Rough figures, taken from calculations and perturbed at random.

In the case of Ga- or In-site Cd at the In<sub>0.5</sub>Ga<sub>0.5</sub>P-on-GaAs(001) interface (1.56×10¹⁴ atoms/cm²), the segregation energy (from the interior of GaAs) from approximate r2SCAN meta-GGA is 0.0 eV.
Within approximate r²SCAN+rVV10 with HSE06 band edges, the conduction offset (film less substrate) for Pnma CaMnO3(001) on P21/m ZrSe3(001) comes to about -0.54 eV.
Entry for Ga- or In-site Cd at the In<sub>0.5</sub>Ga<sub>0.5</sub>As-on-InP(001) interface (1.43×10¹⁴ atoms/cm²): approximate r2SCAN meta-GGA energy relative to the main interface site (in place of In, in the interior of In0.5Ga0.5As) = about 0.03 eV.
Based on approximate r2SCAN meta-GGA, the activation energy of diffusion for Sn migration by the vacancy mechanism in Mo (Im-3m, bcc, on Mo's site, paired with a vacancy of Mo) is estimated at about 3.73 eV.
